Estimates, from a fitted model

# ML-estimated band gap [electronvolts]; ML-estimated total thermal conductivity [W/(m K)]; ML-estimated bulk modulus [gigapascals]; ML-estimated maximum zone-centre phonon frequency [cm^-1]; ML-estimated volume per atom [Å³]
K2SnCl5.6I0.4: 3.25 0.73 13.3 320 29.2
SnCuO3: 2.73 7.2 90 710 11.75
FeAl3O6: 2.94 9.5 217 820 9.31
AsSiPd: 0.85 8.4 112 420 16.90
PbC8O6 (space group P31m, #157): 3.16 3.46 20.0 2200 14.19
Na5CoS4 (space group Pbca): 1.85 1.84 31.5 370 21.9
RbCeCdSe3: 2.32 1.05 26.0 220 31.3
H4NdO11Sb3: 3.89 2.49 96 2000 10.96